| crystal | space group | method | result |
|---|---|---|---|
| Rb2HPO3 | Pnma | ML-r2SCAN | estimated band gap 5.73 eV |
| cubic ZnS (110)/BiOI (001) heterojunction | - | ML-r²SCAN+rVV10 with HSE06 band edges | valence-band edge of the film above that of the substrate 0.32 eV |